These calculated values have been blurred a little, so none is exact.

With exchange and correlation described by approximate r²SCAN+rVV10 with HSE06 band edges, the hole barrier from the lower sheet into the upper for a W0.25Mo0.75Te2/WTeS van der Waals heterostructure (remark: this method failed a lab check: barrier for holes) is about -1.0 eV.
The approximate r²SCAN+rVV10 with HSE06 band edges number for the hole barrier from the lower sheet into the upper of a WSi2N4/Sb2Te2Se van der Waals heterostructure (remark: this method failed a lab check: barrier for holes) is about 0.4 eV.
The approximate r²SCAN+rVV10 with HSE06 band edges functional places the hole barrier from the lower sheet into the upper for a LaOCl/MoSi2N4 van der Waals heterostructure (remark: this method failed a lab check: barrier for holes) at 2.05 eV.
Evaluating the hole barrier from the lower sheet into the upper for a HfNI/W0.5Mo0.5Se2 van der Waals heterostructure (remark: this method failed a lab check: barrier for holes) with approximate r²SCAN+rVV10 with HSE06 band edges gives about -0.15 eV.
Approximate r²SCAN+rVV10 with HSE06 band edges hole barrier from the lower sheet into the upper for PbI2 on HfNBr (remark: this method failed a lab check: barrier for holes): 0.56 eV.
Approximate r²SCAN+rVV10 with HSE06 band edges | a GeBi2Te4/PtS2 van der Waals heterostructure (remark: this method failed a lab check: barrier for holes) | hole barrier from the lower sheet into the upper | about -1.39 eV
In this work, the hole barrier from the lower sheet into the upper for a LaOCl/MoSe2 van der Waals heterostructure (remark: this method failed a lab check: barrier for holes) at the approximate r²SCAN+rVV10 with HSE06 band edges level is about 2.69 eV.
For a MoSi2N4/W0.75Mo0.25Te2 van der Waals heterostructure (remark: this method failed a lab check: barrier for holes), the approximate r²SCAN+rVV10 with HSE06 band edges hole barrier from the lower sheet into the upper is about 0.60 eV.
